Calculated results with some random noise added

| crystal | system | theory | remark | result |
|---|---|---|---|---|
| ferroelectric orthorhombic HfO2 | La atom occupying a Hf site paired with La on the Hf site | approximate HSE06 | - | transition level above valence band (0/-2) 0.74 eV |
| θ-Al2O3 | Si on Al's site next to a vacancy of Al | approximate HSE06 | the host may rearrange around Si_Al–v_Al(0); the host may rearrange around Si_Al–v_Al(-1) | energy of the 0/-1 transition below the conduction band bottom 5.43 eV |
| bixbyite In2O3 | Zn at a site normally held by In next to the Ga_In substitutional defect | approximate HSE06 | the host may rearrange around Ga_In–Zn_In(+1) | transition level above valence band (+1/0) 0.26 eV |
| 4H-SiC | nearest-neighbor pair of a vacant Si site and a F atom occupying a C site | approximate HSE06 | v_Si can rearrange into a lower defect | energy gain upon F_C(+1) + v_Si(-1) → F_C–v_Si(0) 4.22 eV |
| bulk hexagonal BN | Mg substituting for B and substitutional B on the N site on neighbouring sites | approximate HSE06 | - | binding energy, neutral complex from neutral partners 3.09 eV |
| hexagonal La2O3 | Ge on La's site next to a vacancy of O | approximate HSE06 | - | (+3/+1) level measured from the valence band maximum 2.62 eV |
| anatase TiO2 | +1 state of mobile interstitial Ag | approximate HSE06 | - | rate-limiting migration barrier (in all three dimensions) 0.5 eV |
| zinc-blende AlAs | O-on-As substitution directly beside interstitial H | approximate HSE06 | - | energy gain upon O_As(+1) + H_i(-1) → O_As–H_i(0) 2.26 eV |